Neural-network predictions for possibly hypothetical materials

| crystal | symmetry | functional | remark | result |
|---|---|---|---|---|
| Au₃Sn(112̄2) surface | P6₃/mmc | ML-r2SCAN+rVV10 | - | surface energy 0.87 J/m2 |
| glassy (SiO₂)₀.₅₉₁(CaO)₀.₃₃₃(P₂O₅)₀.₀₇₅ | - | ML-r2SCAN+rVV10 | a learned potential made the glass | density 2.62 g/cm³ |
| Cu2HgSiTe3S | Cm | ML-r2SCAN+rVV10 | - | hole mass 0.45 m_e |
| glassy Si₀.₆₃Al₀.₂₅La₀.₁₂O₁.₅₁N₀.₂₁ | - | ML-r2SCAN+rVV10 | a learned potential made the glass | Young's modulus 94 GPa |